These calculated values have been blurred a little, so none is exact

At the approximate r2SCAN level, interstitially diffusing As in the -1 charge state in HfO2 [Pca21] (polar orthorhombic) shows a kinetic barrier to long-range diffusion (along [1 0 0]) of 0.49 eV.
At the approximate HSE06 level, the V_Si-V_Si complex in 4H-SiC (remark: v_Si–v_Si(-3) can rearrange into a lower defect; the host may rearrange around v_Si–v_Si(-3); v_Si can rearrange into a lower defect) shows a pair binding energy at total charge -3 of -0.94 eV.
According to approximate r2SCAN, the interstitial Fe atom in the +2 charge state in In0.5Ga0.5As, with In and Ga in alternate (001) planes (the real alloy is mostly random) (unpaired electrons: 4) (remark: The search reached its limit of time before it had tried every likely hop, so a lower path is likelier than usual) has a migration barrier (within the (0 0 1) plane) of 0.79 eV.
According to approximate HSE06, In on the Ga site next to a missing Ga atom in wurtzite GaN (remark: In_Ga–v_Ga can rearrange into a lower defect) has a E(-2/-3) − E_VBM of 2.66 eV.
At the approximate HSE06 level, the Si_Al-Ti_Al complex in wurtzite AlN (remark: at or just beyond a band edge in HSE06) shows a -1/-2 level relative to the VBM of 5.9 eV.
According to approximate HSE06, the nearest-neighbour configuration of the Y-on-Al substitution and C occupying one O site in alpha-Al2O3 [R-3c] (remark: C_O–Y_Al(+6) may not be converged; C_O–Y_Al(+4) may not be converged; the host may rearrange around C_O–Y_Al(+4); the host may rearrange around C_O–Y_Al(+6)) has a position of the +6/+4 level above the VBM of 0.89 eV.
According to approximate HSE06, the -2 state of the Al_C-V_C pair in C (diamond-cubic, unpaired electrons: 1) (remark: The r2SCAN search in the smaller supercell gave a path whose top lies 0.2 eV above this path's highest saddle in that same cell) has a long-range migration barrier (in all three dimensions) of 7.44 eV.
According to approximate HSE06, the H interstitial immediately neighbouring Be substituting for In in zinc-blende InP has a binding energy for all-neutral constituents of 2.55 eV.
According to approximate r2SCAN, Hf(i) in the +2 charge state in Sc2O3 (bixbyite, unpaired electrons: 2) has a migration barrier (in all three dimensions) of 2.21 eV.
According to approximate HSE06, C on the O site paired with Zr substituting for In in bixbyite In2O3 [Ia-3] has a E_B (neutral) of -0.21 eV.
At the approximate HSE06 level, Al occupying one Si site in the first coordination shell of the Se_Si substitutional defect in c-Si shows a ε(+1/0) − E_V of 0.79 eV.
At the approximate HSE06 level, niobium substituting for zirconium in monoclinic ZrO2 shows a +1/0 transition level relative to the CBM (downward) of 1.25 eV.
According to approximate HSE06, P on the Si sublattice in the first coordination shell of one C atom in place of a host Si atom in β-Si3N4 (remark: C_Si–P_Si(-5) can rearrange into a lower defect; C_Si–P_Si(-5) has rearranged away from the named sites; the host may rearrange around C_Si–P_Si(-5); C_Si–P_Si(-5) may not be converged; some electrons of C_Si–P_Si(-5) may be the host's own; some electrons of P_Si(-3) may be the host's own) has a defect-pair binding energy for C_Si(-2) + P_Si(-3) → C_Si–P_Si(-5) of 0.28 eV.
According to approximate HSE06, the V_O-H_i complex in hexagonal La2O3 has an energy released by the reaction v_O(+2) + H_i(+1) → v_O–H_i(+3) of -0.07 eV.
According to approximate HSE06, the Ga_As substitutional defect in the first coordination shell of the Zn-on-Ga substitution in zinc-blende GaAs [F-43m] has a binding energy for Ga_As(+1) + Zn_Ga(-1) + h⁺ → Ga_As–Zn_Ga(+1) of 0.56 eV.
According to approximate HSE06, N at a site normally held by O next to a single N atom replacing O in α-quartz SiO2 has a binding energy of the +1 complex of 1.95 eV.
According to approximate HSE06, Sr in place of one Hf atom in Hf0.5Zr0.5O2 in hafnia's polar orthorhombic form, with Hf and Zr in alternate (001) planes (remark: the host may rearrange around Sr_Hf(+1)) has a ε(+1/0) referenced to the valence band edge of 0.18 eV.
According to approximate HSE06, a missing Ge atom beside C at a Si site in zinc-blende SiGe (an ordered alloy) (remark: C_Si–v_Ge(0) can rearrange into a lower defect; C_Si–v_Ge(-1) can rearrange into a lower defect) has a location of ε(0/-1) above the valence band edge of 0.21 eV.
At the approximate HSE06 level, a nearest-neighbor pair of O on the S site and a C atom occupying a S site in 2H-WS2 [P63/mmc] (remark: C_S–O_S(-1) has its parts in two layers) shows a Fermi-level-dependent binding energy at mid-gap of -0.41 eV.
According to approximate HSE06, a complex of one N atom in place of a host B atom and N substituting for B at nearest-neighbour separation in h-BN [P63/mmc] has a binding energy (positive if they attract) (N_B(0) + N_B(0) → N_B–N_B(0)) of -0.24 eV.
According to approximate r2SCAN, interstitial Pd atoms in charge state +2 in TiO2 (rutile) has a migration barrier (along [0 0 1]) of 1.26 eV.
According to approximate HSE06, the first-neighbour pair formed by Al at a site normally held by Zn and the Cl_S substitutional defect in zinc-blende ZnS (remark: Al_Zn–Cl_S(+2) is lower with its parts further apart) has a binding energy with the Fermi level at the valence band's top of -0.76 eV.
According to approximate HSE06, interstitial fluorine beside aluminum on the zinc site in InGaZnO4 [P2/m] (an ordered alloy) (remark: F_i can rearrange into a lower defect) has a binding energy (positive if they attract) (Al_Zn(+1) + F_i(-1) → Al_Zn–F_i(0)) of 0.72 eV.
At the approximate HSE06 level, one In atom in place of a host Ge atom and one Sb atom in place of a host Ge atom side by side in germanium shows a binding energy (positive if they attract) (Fermi level at the conduction band's bottom) of 0.49 eV.